Machine-learning estimates, not calculations

rutile GeO2, S_O-Sb_Ge complex
functional: surrogate HSE06
energy released by the reaction S_O(0) + Sb_Ge(+1) → S_O–Sb_Ge(+1): -0.05 eV

Si (space group Fd-3m), Mn migration by the interstitial mechanism, diamond-cubic, charge -1
functional: ML-r2SCAN
migration enthalpy: 0.77 eV

bulk 2H-MoS2, P_Mo-Se_S complex
functional: ML-estimated HSE06
complex binding energy, P_Mo(-1) + Se_S(0) → P_Mo–Se_S(-1): 0.07 eV

3C-SiC, substitutional Pt on the Si sublattice paired with a V_C vacancy
functional: surrogate HSE06
binding energy (positive if they attract) (Fermi level at mid-gap): 2.93 eV

cubic MgO (space group Fm3̄m, no. 225), interstitial H atom paired with an interstitial vanadium atom
functional: estimated HSE06
complex binding energy for Hᵢ (q = 0) + vanadiumᵢ (q = +1) → (Hᵢ–vanadiumᵢ) (q = +1) (isolated defects minus complex): 1.9 eV

wurtzite AlN (space group P63mc), Mo_Al-N_i pair
functional: surrogate HSE06
remark: shallow levels aren't counted
distance of the +1/0 level below the conduction band: 3.27 eV

monoclinic HfO2, extra Cu atom between lattice sites next to P substituting for O
functional: surrogate HSE06
pair binding energy (P_O(+5) + Cu_i(+3) → P_O–Cu_i(+8)): -1.21 eV

fluorite-type CoSi2, W(Si) diffusing via V(Si)
functional: surrogate r2SCAN
migration barrier: 2.23 eV

BN (space group F-43m), Cd_B-Sr_B complex
functional: ML-predicted HSE06
binding energy when E_F lies at mid-gap: -0.55 eV

rhombohedral YOF, mobile interstitial Nb in charge state +2
functional: ML-predicted r2SCAN
hopping barrier for long-range diffusion: 1.86 eV

CdTe (space group F-43m), Se on the Te site paired with a Te vacancy in charge state +2, zinc-blende
functional: ML-r2SCAN
long-range migration barrier: 1.21 eV

Ge (space group Fd-3m), Ba atom at an interstitial site [+2], diamond-cubic
functional: ML-predicted r2SCAN
diffusion barrier: 1.41 eV

α-quartz SiO2, K interstitial beside an extra, interstitial C atom
functional: estimated HSE06
binding energy in the neutral charge state: 3.98 eV

2H-WSe2, extra, interstitial lithium atom beside a silicon atom occupying a tungsten site
functional: ML-estimated HSE06
remark: shallow levels aren't counted
0/-1 transition level relative to the CBM (downward): 1.17 eV

β-Si3N4, C_N-Mn_i complex
functional: estimated HSE06
binding energy at E_F = mid-gap: 1.57 eV

monoclinic ZrO2, Sc on Zr's site next to interstitial Cl
functional: ML-estimated HSE06
remark: shallow levels aren't counted
thermodynamic +2/+1 level above the valence band: 0.54 eV

bixbyite In2O3 (space group Ia-3), nearest-neighbour pair of Re at a site normally held by In and a single Zr atom replacing In
functional: ML-predicted HSE06
remark: shallow levels aren't counted
thermodynamic charge transition level (+2/+1) from the valence band: 2.48 eV

cuprite (Cu2O), K substituting for Cu beside a F atom occupying an O site
functional: ML-HSE06
remark: shallow levels aren't counted
CBM-referenced depth of ε(+1/0): 1.22 eV

theta-Al2O3 (space group C2/m), C interstitial in the first coordination shell of P occupying one Al site
functional: ML-predicted HSE06
binding energy (positive if they attract) (P_Al(+2) + C_i(+2) → P_Al–C_i(+4)): -1.71 eV

zinc-blende AlAs, N_As-V_As pair with charge +1
functional: ML-predicted r2SCAN
diffusion barrier: 2.63 eV

HfZrO4 (space group Pc), nitrogen in place of one oxygen atom paired with oxygen at a zirconium site, an ordered alloy
functional: ML-estimated HSE06
remark: shallow levels aren't counted
-1/-3 level relative to the VBM: 3.54 eV

zinc-blende ZnTe, C_Zn-P_Te complex
functional: estimated HSE06
binding energy (attraction positive) for C_Zn(-2) + P_Te(-1) → C_Zn–P_Te(-3): -0.42 eV

CaF2 (space group Fm-3m), Ta hopping via vacancies, fluorite-type, on Ca's site, paired with a vacancy of Ca, charge -1
functional: ML-estimated HSE06
migration enthalpy: 2.61 eV

La2O3 (space group P-3m1), Ta atom at an interstitial site in charge state +2, hexagonal
functional: estimated r2SCAN
hopping barrier for long-range diffusion: 1.68 eV